Estimated by a model fitted to DFT

surrogate HSE06 gives the nearest-neighbour pair of a single La atom replacing W and Mg substituting for W in bulk 2H-WS2 a binding energy (positive if they attract) (between neutral defects) of 1.72 eV.

ML-estimated HSE06 gives Sn on Ge's site next to a vacancy of Ge in α-quartz GeO2 in P3121 a binding energy (positive if they attract) (Fermi level at the host's own trapped hole's level) of 1.81 eV.

ML-HSE06 predicts that the first-neighbour pair formed by the Ca-on-Sn substitution and a single Zn atom replacing Sn in rutile SnO2 has an energy lowering upon pairing, Ca_Sn(0) + Zn_Sn(0) → Ca_Sn–Zn_Sn(0) of 1.55 eV.

ML-HSE06 predicts that interstitial Be next to interstitial Hf in HfZrO4 in Pc (an ordered alloy) has a pair binding energy (Be_i(+2) + Hf_i(+4) → Be_i–Hf_i(+6)) of -0.76 eV.